Machine-learning estimates, not calculations

ML-r2SCAN+rVV10 run on VTc(111) (Pm-3m)/TaB2(0001) (P6/mmm) finished: work of separation = 5 J/m²
ML-r2SCAN+rVV10 run on CrSi2(10-10) (P6222)/InBr(010) (Cmcm) finished: work of separation = 1.3 J/m²
ML-r2SCAN+rVV10 run on SiC(110) (F-43m)/YFeO3(100) (Pnma) finished: work of separation = 3.5 J/m²
ML-r2SCAN+rVV10 run on PtTe2(0001) (P-3m1)/CrN(100) (Fm-3m) (remark: this method failed a lab check: work of separation) finished: work of separation = 0.7 J/m²
ML-r2SCAN+rVV10 run on Ni3Ge(110) (Pm-3m)/GaAsO4(01-12) (P3121) (remark: this method failed a lab check: work of separation) finished: work of separation = 1.6 J/m²
ML-r2SCAN+rVV10 run on CdZnTe2(112) (P-4m2) [zincblende (110)]/RbNdS2(10-14) (R-3m) finished: work of separation = 0.4 J/m²
ML-r2SCAN+rVV10 run on Cu3Al(100) (Pmmn)/TaO2(100) (P42/mnm) finished: work of separation = 1.2 J/m²
ML-r2SCAN+rVV10 run on TiIr3(111) (Pm-3m)/FeP2(001) (Pnnm) (remark: this method failed a lab check: work of separation) finished: work of separation = 4.4 J/m²
ML-r2SCAN+rVV10 run on P63/mmc LiO(11-20) on Fm-3m K2Se(110) finished: work of separation = 0.9 J/m²
ML-r2SCAN+rVV10 run on Zr2InN(0001) (P63/mmc)/BiOBr(001) (P4/nmm) (remark: this method failed a lab check: work of separation) finished: work of separation = 1.1 J/m²
ML-r2SCAN+rVV10 run on Zr5Al3C(10-10) (P63/mcm)/RhTe(10-10) (P63/mmc) finished: work of separation = 2.8 J/m²
ML-r2SCAN+rVV10 run on Zn(0001) deposited on LaPO4(010) (remark: this method failed a lab check: a work of adhesion's change between two substrates) finished: work of separation = 0.4 J/m²
ML-r2SCAN+rVV10 run on VNi3(001) (I4/mmm)/OsAl2(001) (I4/mmm) (remark: this method failed a lab check: work of separation) finished: work of separation = 3.9 J/m²
ML-r2SCAN+rVV10 run on MgB2(10-10) (P6/mmm)/BaGeF6(01-12) (R-3m) (remark: this method failed a lab check: work of separation) finished: work of separation = 1.1 J/m²
ML-r2SCAN+rVV10 run on Ni3S2(01-12) (R32)/AlInAs2(100) (P-4m2) [zincblende (110)] (remark: this method failed a lab check: work of separation) finished: work of separation = 1.5 J/m²
ML-r2SCAN+rVV10 run on Fd-3m LuRh2(111) on R-3m PdCoO2(0001) finished: work of separation = 4.8 J/m²
ML-r2SCAN+rVV10 run on InTe(111) (Fm-3m)/Ba2TiO4(001) (P21/c) (remark: this method failed a lab check: work of separation) finished: work of separation = 0.5 J/m²
ML-r2SCAN+rVV10 run on SrRuO3(100) (Pnma)/Pt2Si(112) (I4/mmm) finished: work of separation = 2.7 J/m²
ML-r2SCAN+rVV10 run on Au(111) deposited on Ta-terminated Ta2AlC(0001) (remark: this method has passed no lab check, and failed one on pairs that react) finished: work of separation = 4 J/m²
ML-r2SCAN+rVV10 run on Ti6Ge5(010) (Ibam)/AsS2(100) (P21) (remark: this method failed a lab check: work of separation) finished: work of separation = 3 J/m²
ML-r2SCAN+rVV10 run on P-6m2 GaSe(0001) on R-3m RbTbSe2(10-11) finished: work of separation = 0.2 J/m²
ML-r2SCAN+rVV10 run on In(101) (I4/mmm)/GeO2(110) (P42/mnm) (remark: this method failed a lab check: work of separation) finished: work of separation = 0.8 J/m²
ML-r2SCAN+rVV10 run on I-4 Ti3Ge(101) on P-6m2 WC(11-20) finished: work of separation = 4.9 J/m²
ML-r2SCAN+rVV10 run on Ba2CaWO6(001) (I4/m)/ZnAl2Te4(100) (I-4) finished: work of separation = 0.4 J/m²
ML-r2SCAN+rVV10 run on Pm-3m SrTl(111) on R-3m Bi2Te2Se(0001) (remark: this method failed a lab check: work of separation) finished: work of separation = 0.9 J/m²
ML-r2SCAN+rVV10 run on KZnF3(110) (Pm-3m)/LaOF(100) (P4/nmm) finished: work of separation = 0.8 J/m²
ML-r2SCAN+rVV10 run on Fm-3m Cu(110) on P63/mmc Ti2AlN(0001) finished: work of separation = 4.2 J/m²
ML-r2SCAN+rVV10 run on Sn(100) (I41/amd)/In(110) (I4/mmm) finished: work of separation = 0.9 J/m²
ML-r2SCAN+rVV10 run on P21/m MoTe2(001) on P6/mmm SrPd5(10-10) finished: work of separation = 1.4 J/m²
ML-r2SCAN+rVV10 run on Nb6C5(021) (C2/m)/WC(10-11) (P-6m2) finished: work of separation = 3.6 J/m²
ML-r2SCAN+rVV10 run on YbIn(100) (Pm-3m)/La2O2Te(102) (I4/mmm) (remark: this method failed a lab check: work of separation) finished: work of separation = 1 J/m²
ML-r2SCAN+rVV10 run on Pm-3m Ni3Si(100) on P4/mmm CoPt(001) finished: work of separation = 4.5 J/m²